# A fitted model's guesses for known or invented materials (not calculations)

According to ML-r²SCAN+D3, amorphous As17Ge30Te20S33 (remark: a learned potential made the glass) has a formation energy E_f of -0.1 eV/atom.
According to ML-r²SCAN, amorphous lanthanum silicon titanium oxide (La0.65Si0.3Ti0.05O1.675) (remark: a learned potential made the glass) has a formation energy E_f of -3.5 eV/atom.
According to ML-r²SCAN+D3, amorphous Ge27Sb5S48Se20 (remark: a learned potential made the glass) has a formation energy E_f of -0.2 eV/atom.
At the ML-r²SCAN+D3 level, amorphous Ga-Ge-Se (22 at.% Ge and 9 at.% Se, balance Ga) (remark: a learned potential made the glass) shows a formation energy E_f of -0.3 eV/atom.
At the ML-r²SCAN+D3 level, amorphous As24Si11Ge2Te37Se26 (remark: a learned potential made the glass) shows a formation energy E_f of 0.0 eV/atom.
According to ML-r²SCAN, amorphous Si81Al11Ta8 oxynitride with 20% N (remark: a learned potential made the glass) has a formation energy E_f of -2.5 eV/atom.
At the ML-r²SCAN level, amorphous Ge26.2Ta8.3O50.5N15.1 (remark: a learned potential made the glass) shows a formation energy E_f of -1.9 eV/atom.
According to ML-r²SCAN+D3, amorphous Te-Si-Ge (11 at.% Si and 7 at.% Ge, balance Te) (remark: a learned potential made the glass) has a formation energy E_f of 0.1 eV/atom.